CrF16K5Li2Mo2 in #225
functional: ML-r2SCAN+U shifted to the HSE06 gap
absorption threshold for vertical transitions at α = 10 μm⁻¹: 7.38 eV

Nb2AlC (0001) on BP (110)
functional: ML-r2SCAN+rVV10 with HSE06 band edges
remark: this method failed a lab check
hole Schottky barrier: 0.87 eV

MgO4Rh2 in #62
functional: ML-r2SCAN
bandgap (r2SCAN, SOC not included): 1.37 eV

Mg5Pd4Rh in #123
functional: ML-r2SCAN
elastic stiffness constant C33: 142 GPa

C10H6CuN4NiS4 in P42/mmc
functional: ML-r2SCAN+U+rVV10 and HSE06
high-frequency polarizability α∞: 39.8 Å³ per formula unit

Cu6Sc2Y3Zn3 in #71
functional: ML-r2SCAN
ε2^inter(0.5 eV): 102

AuLaPtSi2 in #119
functional: ML-r2SCAN
reflectance at 650 nm: 45.7 %

Hf3AuN in Cmcm
functional: ML-r2SCAN
real dielectric function ε1(633 nm): 2.2

AlGa2Nb in #123
functional: ML-r2SCAN
reflectance at 650 nm: 49.1 %

Ag2BaPd in #194
functional: ML-r2SCAN
ρλ along the most favorable axis: 16.6 ×10⁻¹⁶ Ω m²

F2InLaOTe in #14
functional: ML-r2SCAN shifted to the HSE06 gap
birefringence Δn at 589 nm: 0.48

CICl2F3 in Cmce
functional: ML-r2SCAN
bandgap (r2SCAN, SOC not included): 2.55 eV

Ta4VWS10 in P6322
functional: ML-r2SCAN
ħω_p (max): 1.10 eV

Be5N4Zn in #59
functional: ML-r2SCAN
cohesive energy Ec: 4.84 eV atom⁻¹

BiIn8K16S32Y7 in #10
functional: ML-r2SCAN+rVV10
n-type DOS effective mass: 1.06 m₀

Au8Ga3RhSc6Sr2 in #10
functional: ML-r2SCAN
lowest plasmon energy ħω_pl: 11.9 eV